# Machine-learning estimates (not simulated directly)

ML-r2SCAN run on LaAgMg2(110) in Cmcm finished: surface energy = 0.92 J/m2
ML-r2SCAN run on La4SnC2As in P-6m2 finished: plasma frequency = 2.74 eV
ML-r2SCAN+rVV10 with HSE06 band edges run on NaMgAs(001) on top of YNbO4(010) finished: valence offset (film less substrate) = 4.41 eV
ML-r2SCAN run on a-SiO2/(Sr,Nb)O_x/a-HfO2 (Sr:Nb = 50:50 in the interlayer) (remark: a learned potential made the glass; this method failed a lab check; the HfO2 is largely crystalline) finished: threshold shift = -0.661 V
ML-r2SCAN run on K4BaNi3F12 in Im-3m finished: formation energy = -2.89 eV/atom
ML-r2SCAN with HSE06 band edges run on Zn2GeSiSb4 in I-4, Fe on Zn's site (remark: further charges may be stable) finished: transition level above valence band (+1/0) = 0.01 eV
ML-r2SCAN+rVV10 with HSE06 band edges run on Bi2GeTe4(0001) on top of ε-GaSe(0001) finished: valence offset (film less substrate) = 0.31 eV
an ML model of a learned potential run on a-Al21.3Ta14.2O58.7N5.8 finished: density = 5.28 g/cm³
ML-r2SCAN+U run on KNa2CrO4 in I222 finished: hole mass = 11.3 m_e
ML-r2SCAN+U run on LaFeGe2Se7 in P3221 finished: formation energy = -0.75 eV/atom
ML-r2SCAN+rVV10 run on HfO2(010) [Pbca] with an YVO4(100) overlayer (remark: this method failed a lab check) finished: work of separation = 1.95 J/m²
ML-HSE06 run on amorphous 88.7Al2O3–11.3MgO (mol%) (remark: a learned potential made the glass) finished: predicted gap with tail states = 5.13 eV
ML-r2SCAN+rVV10 run on ordered Mg0.5Hg0.5SnP2(001) in P4mm finished: ionization energy = 5.27 eV
ML-r2SCAN run on Ra4Ta3F10 in I4/mmm finished: phonon-limited resistivity at 300 K = 53 μΩ cm
ML-r2SCAN+rVV10 run on ζ-Fe2N-type W2C(101)–Rh(001) interface (remark: this method failed a lab check) finished: work of separation = 4.94 J/m²
ML-r2SCAN, quasi-harmonic to first order run on Sc2Ru5SiB2 in P4/mbm finished: mean linear thermal expansion at 300 K by r2SCAN = 7.7 10⁻⁶/K